Surrogate-model predictions for materials that may not exist

Calculations on Ir(001) on VB(111) (CrB structure) with ML-r²SCAN+rVV10 (remark: this method failed a lab check) yield an ideal work of separation (W_sep) of 5.75 J m⁻².

With ML-r²SCAN+D3, we obtain for amorphous As40Sb4Te56 (remark: a learned potential made the glass) a predicted Eg (without band tails) of 0.98 eV.

Calculations on a-Ge0.67Si0.33O0.878N0.748 with ML-r²SCAN+rVV10 (remark: a learned potential made the glass) yield a material density of 3.94 g/cm³.

With ML-r2SCAN, we obtain for the Rh_Al–Al_Rh double antisite in RhPdAl2 (Fm-3m) (charge: 0) a total energy change on exchanging the positions of two nearby atoms of 2.11 eV.

Calculations on SiY12O19 (P63mc) with ML-HSE06 yield a predicted band gap of 2.67 eV.

With ML-r2SCAN, we obtain for the nickel diantimonide/3C-SiC(100) interface an interface energy of 1.65 J m⁻².

With ML-r²SCAN+U and HSE06, we obtain for Cu3NbO4 (C2/m) a high-frequency dielectric constant of 5.46.

Calculations on NbGePt3Rh (I4/mcm) with ML-r2SCAN yield a G-modulus of 85 GPa.

With ML-HSE06, we obtain for N on the O site (N_{O}) in TmTi3B4AsO16 (P2) (remark: further charges may be stable; 4f levels left out) a transition level ε(0/−) measured from the VBM of 2.33 eV.

Calculations on KMg30AlS32 (P4/mmm) with ML-r2SCAN yield a high-frequency dielectric constant ε∞ (r2SCAN) of 4.63.

Calculations on amorphous 65.3La2O3·34.7SiO2 with ML-r2SCAN (remark: a learned potential made the glass) yield a dielectric constant κ (static) of 21.7.

With ML-r2SCAN, we obtain for amorphous Zr92Cr8 oxide (remark: a learned potential made the glass) a dielectric constant κ (static) of 23.3.